1. Ca3Cu2O5 [P42/nmc, No. 137], calculated at 300 K: ML-r²SCAN isotopically pure lattice thermal conductivity 6.3 W/(m K)
2. BaBr8F8Sr7 [C2221, No. 20], calculated at 300 K: ML-r²SCAN isotopically pure lattice thermal conductivity 1.00 W/(m K)
3. Ca2Sb2Sr [P-3m1, No. 164]: ML-r2SCAN+rVV10 mean lattice thermal conductivity with one isotope of each element at 300 K by the Boltzmann equation in r2SCAN 3.22 W/(m K)
4. As4Sn3 [P-43m, No. 215], temperature: 300: ML-r²SCAN mean lattice thermal conductivity with one isotope of each element at 300 K by the Boltzmann equation in r2SCAN 9.9 W/(m K)
5. Ca4N2Se [Cmcm, No. 63], calculated at 300 K: ML-r²SCAN isotopically pure lattice thermal conductivity 3.4 W/(m K)
6. V4Co5Sb5 [I-4], at 300 K: ML-r²SCAN isotopically pure lattice thermal conductivity 13.0 W/(m K)
7. Mg2GeTe4 [I-4], temperature: 300: ML-r2SCAN+rVV10 mean lattice thermal conductivity with one isotope of each element at 300 K by the Boltzmann equation in r2SCAN 3.3 W/(m K)
8. Mg2Sn3SeO9 [Pmm2], temperature: 300: ML-r²SCAN mean lattice thermal conductivity with one isotope of each element at 300 K by the Boltzmann equation in r2SCAN 5.8 W/(m K)
9. SSe5 [C2/c, No. 15], temperature: 300: ML-r2SCAN+rVV10 mean lattice thermal conductivity with one isotope of each element at 300 K by the Boltzmann equation in r2SCAN 0.95 W/(m K)
10. IPuSe3Ti2 [P-1, No. 2]: ML-r2SCAN+rVV10 mean lattice thermal conductivity with one isotope of each element at 300 K by the Boltzmann equation in r2SCAN 1.70 W/(m K)
11. As2BiS3Se5Si3 [C2/m, No. 12], calculated at 300 K: ML-r2SCAN+rVV10 isotopically pure lattice thermal conductivity 1.32 W/(m K)
12. magnesium selenate [P21/m, No. 11]: ML-r²SCAN mean lattice thermal conductivity with one isotope of each element at 300 K by the Boltzmann equation in r2SCAN 5.7 W/(m K)
13. CuGaI2O8S [P-1, No. 2]: ML-r2SCAN+rVV10 mean lattice thermal conductivity with one isotope of each element at 300 K by the Boltzmann equation in r2SCAN 2.13 W/(m K)
14. GeMg3O5 [P63mc, No. 186], calculated at 300 K: ML-r²SCAN isotopically pure lattice thermal conductivity 7.8 W/(m K)
15. La2Ag2PoTeO2 [C2/m], at 300 K: ML-r²SCAN isotopically pure lattice thermal conductivity 1.13 W/(m K)
16. Sr3LaNb3O12 [R3]: ML-r²SCAN mean lattice thermal conductivity with one isotope of each element at 300 K by the Boltzmann equation in r2SCAN 1.96 W/(m K)
17. InGaTe3 [R3], at 300 K: ML-r2SCAN+rVV10 isotopically pure lattice thermal conductivity 1.38 W/(m K)
18. CuF6Fe [R-3, No. 148], calculated at 300 K: ML-r2SCAN+U isotopically pure lattice thermal conductivity 10.0 W/(m K)
19. CaLiAs [P63mc], at 300 K: ML-r2SCAN+rVV10 isotopically pure lattice thermal conductivity 5.2 W/(m K)
20. BiTe3Y [Pn-3, No. 201], calculated at 300 K: ML-r2SCAN+rVV10 isotopically pure lattice thermal conductivity 1.07 W/(m K)
21. B2S4Zn [Pnma, No. 62], calculated at 300 K: ML-r²SCAN isotopically pure lattice thermal conductivity 10.1 W/(m K)
22. Ni12O13 [C2/m, No. 12], calculated at 300 K: ML-r2SCAN+U isotopically pure lattice thermal conductivity 13.7 W/(m K)
23. Mn(SeO3)2 [P21/c], at 300 K: ML-r2SCAN+U isotopically pure lattice thermal conductivity 11.9 W/(m K)
24. Cr2VSe4 [C2/m], at 300 K: ML-r²SCAN isotopically pure lattice thermal conductivity 9.1 W/(m K)